Ca₅Ge₂Pt in Im3̄ was studied in ML-DFT-r2SCAN, where its average speed of sound equals 2.56 km/s. Within ML-DFT-r2SCAN, BaGa₂H₂ in P3̄m1 is found to have an average speed of sound of 3.09 km/s. Li₇O₉SiTa in R3̄ was studied in ML-DFT-r2SCAN, where its average speed of sound equals 4.14 km/s. AgCaGe₂Ir in I4/mmm was studied in ML-DFT-r2SCAN, where its average speed of sound equals 2.24 km/s. F₁₉MgO₅V₆ in P1 was studied in ML-r2SCAN+U+rVV10, where its average speed of sound equals 2.84 km/s. Within ML-DFT-r2SCAN, Ni₇P₅SiTi₃ in Pmc2₁ is found to have an average speed of sound of 4.07 km/s. Within ML-DFT-r2SCAN, Ge₃HfNb₂Rh₄ in P4̄m2 is found to have an average speed of sound of 2.80 km/s. Within ML-DFT-r2SCAN, Al₈La₂Ru in P4/mmm is found to have an average speed of sound of 4.18 km/s. FeO₆SnSrY in Pc was studied in ML-r2SCAN+U, where its average speed of sound equals 4.19 km/s. Be₃Fe₃Ge₅Si₈ in C2/m was studied in ML-DFT-r2SCAN, where its average speed of sound equals 5.04 km/s. Within ML-r2SCAN+U, Cu3WO5 in C2/m is found to have an average speed of sound of 2.23 km/s. Within ML-DFT-r2SCAN, Pd₃ScSe₂Sn₄ in P4̄m2 is found to have an average speed of sound of 1.96 km/s. Within ML-DFT-r2SCAN, Cr₆Sn₆Sr in P6/mmm is found to have an average speed of sound of 3.11 km/s. HfTa6O12 in Imm2 was studied in ML-DFT-r2SCAN, where its average speed of sound equals 3.55 km/s. Within ML-DFT-r2SCAN, Hg₂O₇V₂ in P1̄ is found to have an average speed of sound of 2.07 km/s. Within ML-DFT-r2SCAN, InSb₂Sc₄Se in P2/m is found to have an average speed of sound of 2.93 km/s. RuY₄Zr in F4̄3m was studied in ML-DFT-r2SCAN, where its average speed of sound equals 2.48 km/s. Within ML-DFT-r2SCAN, Al₅InPd₅ in P6̄m2 is found to have an average speed of sound of 2.98 km/s. Al₄Cu₉Ga₃Y₈ in I4mm was studied in ML-DFT-r2SCAN, where its average speed of sound equals 3.10 km/s. Within ML-DFT-r2SCAN, CuInPd₄ in Cmcm is found to have an average speed of sound of 2.32 km/s. La2RhNiP2 in P-6m2 was studied in ML-DFT-r2SCAN, where its average speed of sound equals 2.86 km/s. FO₄RhSe in P1̄ was studied in ML-DFT-r2SCAN, where its average speed of sound equals 2.98 km/s. DyTa6B2Au2C4 in Cmmm was studied in ML-DFT-r2SCAN, where its average speed of sound equals 3.29 km/s. Within ML-DFT-r2SCAN, Ag₄BiGe₃Sr₂ in Pmc2₁ is found to have an average speed of sound of 1.96 km/s. Within ML-DFT-r2SCAN, As₄Pt in I4/m is found to have an average speed of sound of 2.86 km/s. AgInIrY₂ in Imm2 was studied in ML-DFT-r2SCAN, where its average speed of sound equals 2.14 km/s. Within ML-DFT-r2SCAN, ordered YIn₁.₅Ga₀.₅ in P3m1 is found to have an average speed of sound of 2.72 km/s. Ag₄Hf₃In in I4/mmm was studied in ML-DFT-r2SCAN, where its average speed of sound equals 1.97 km/s. Sr2SiO4 in I4/mmm was studied in ML-DFT-r2SCAN, where its average speed of sound equals 4.59 km/s. Within ML-DFT-r2SCAN, La2Ru3Sn in Cmmm is found to have an average speed of sound of 2.34 km/s. GaB2SbP2Se9 in R-3 was studied in ML-r2SCAN+rVV10, where its average speed of sound equals 1.86 km/s. Within ML-r2SCAN+rVV10, Ni2SnTe3 in P21/m is found to have an average speed of sound of 1.76 km/s.